At the ML-r2SCAN+rVV10 level, a (111) slab of orthorhombic selenium [Cmce] shows an ionization energy of 5.28 eV.
At the ML-GGA-PBEsol level, orthorhombic cerium niobate [Pmc21] shows an estimated band gap of 0.00 eV.
According to ML-r2SCAN with HSE06 band edges, an As dopant on a Si site in monoclinic barium magnesium disilicate (growth conditions giving the lowest defect formation energy) (remark: further charges may be stable) has a formation energy with Fermi level in mid gap of 0.90 eV.
According to ML-r²SCAN, tetragonal MgTiPd2Sb2 [I-42d] has a hole mass of 0.61 m_e.
According to ML-r2SCAN+U, Ba4Fe2O7 [Cmce] has a hole mass of 8.4 m_e.
According to ML-r2SCAN on a learned potential's paths, interstitial Ga diffusion in trigonal PdNiZnGa [P312] (path: the easiest) has a migration barrier of 0.33 eV.
According to ML-r²SCAN, the β-Ga2O3(100)–WB2 interface has an interface energy of 1.88 J/m².
At the ML-r2SCAN+rVV10 level, 53SiO2·32TiO2·15MgO glass (remark: a learned potential made the glass) shows a density of 2.84 g/cm³.
At the ML-r2SCAN and r2SCAN+rVV10 level, triclinic Mg2In3CuTe6 [P-1] shows a static permittivity of 14.8.
At the ML-DD-RSH-CAM level, a Sn vacancy defect in rhombohedral ordered HfOs2Sn0.5Ge0.5 [R-3m] (remark: further charges may be stable) shows a transition level above valence band (+1/0) of 0.10 eV.
At the ML-r²SCAN level, orthorhombic BiSc2SbO8 [Cmmm] shows a static permittivity of 15.7.
At the ML-r²SCAN level, a neutral O vacancy defect in cubic Ni2CO4 [Fd-3m] (O-rich limit) shows a defect formation energy of 4.54 eV.
According to ML-r2SCAN+rVV10, tetragonal SrGeBi2 [I-42d] has an energy of formation of -0.34 eV/atom.
At the ML-r2SCAN+rVV10 level, 56ZnO·44TiO2 glass (remark: a learned potential made the glass) shows a formation energy of -2.52 eV/atom.
At the ML-r²SCAN level, monoclinic Ta3P4 [C2/m] shows a mean linear thermal expansion at 300 K of 7.0 ppm/K.
According to ML-r2SCAN+rVV10, trigonal Sb2Te(0001) on top of hexagonal BN(0001) (remark: this method failed a lab check) has a work of separation of 0.29 J/m².
According to ML-r²SCAN, a single cobalt impurity atom in fcc gallium has a heat of solution from its element of 0.17 eV.
According to ML-HSE06 + SOC, the Si0.28125Ge0.65625Sn0.0625/Si0.0625Ge0.84375Sn0.09375 heterojunction on Si(110) (remark: this method failed a lab check) has an electron barrier from the first layer into the second of -0.03 eV.
According to ML-r2SCAN with HSE06's shift, amorphous P16S31Se53 (remark: a learned potential made the glass; this method failed a lab check) has an estimated Tauc gap of 1.82 eV.
According to ML-r2SCAN with hybrid band edges, amorphous Ga0.6Ti0.4O1.7 on monolayer MoS2 (remark: a learned potential made the glass; this method failed a lab check) has an electron barrier of 1.02 eV.
According to ML-HSE06, LaPaN2Se [I4mm] has an estimated band gap of 2.38 eV.
According to ML-r²SCAN, amorphous Ge17Se36Te21S26 (remark: a learned potential made the glass) has a static dielectric constant of 10.7.
According to an ML model of the study of a defect (r2SCAN+rVV10, against HSE06's band edges), P on S's site in MoSeS [P-3m1] (remark: further charges may be stable) has a defect's formation energy in mid-gap, under the growth that favours it of 0.56 eV.
According to ML-r²SCAN, a (110) slab of orthorhombic ScGdO3 [Pnma] has a surface energy of 1.51 J/m2.
At the ML-r2SCAN+rVV10 level, bilayer CdC4N2H4Cl2 (remark: this method failed a lab check) shows a work of separation of 0.323 J/m².
According to ML-r2SCAN+rVV10 with HSE06 band edges, P63mc CdBr2(0001) [4H polytype] on P63/mmc WS2(0001) has a valence offset (film less substrate) of -2.45 eV.
According to ML-r2SCAN+rVV10, La8P3Se5 [R-3m] has an estimated band gap of 0.00 eV.
According to ML-HSE06, amorphous Ge83Y10Mg7 oxide (remark: a learned potential made the glass) has an estimated gap with tail states of 4.63 eV.
At the ML-HSE06 level, orthorhombic Ag2ScYHf2Se8 [P2221] shows an estimated band gap of 1.51 eV.
According to ML-r²SCAN, SiO2 covered by Cu3Sr (remark: a learned potential made the glass) has a unrelaxed work of separation of 1.90 J/m².
According to ML-r2SCAN+rVV10 with HSE06 band edges, a film of trigonal La2O3(0001) on rhombohedral RbLaSe2(10-14) has a valence offset (film less substrate) of -1.48 eV.
At the ML-r²SCAN level, monoclinic FeRu3O5 [P2] shows a bulk modulus of 234 GPa.